crystal & symmetry & method & predicted optical absorption onset relative to E$_{g}$ [eV] \\
\hline
Y6NiCl10 & P-1 & ML-r2SCAN+rVV10 shifted to the HSE06 gap & 0.084 \\
TaEuNaKO$_{5}$ & P4/nmm & ML-r2SCAN shifted to the HSE06 gap & 0.099 \\
Sc$_{2}$O$_{6}$S & C2/c & ML-r2SCAN shifted to the HSE06 gap & 0.120 \\
LiNpH2Br8 & P-1 & ML-r2SCAN+rVV10 shifted to the HSE06 gap & 0.139 \\
Na$_{14}$H$_{18}$Cl$_{2}$N$_{6}$O$_{6}$ & P-1 & ML-r2SCAN+rVV10 shifted to the HSE06 gap & 0.120 \\
SrRaTe$_{2}$ & R-3m & ML-r2SCAN shifted to the HSE06 gap with spin–orbit coupling & 0.503 \\
Mo$_{2}$FeY$_{3}$O$_{12}$ & C2/c & ML-r2SCAN+U shifted to the HSE06 gap & 0.115 \\
PdMn$_{3}$O$_{8}$ & R-3m & ML-r2SCAN+rVV10 shifted to the HSE06 gap & 0.260 \\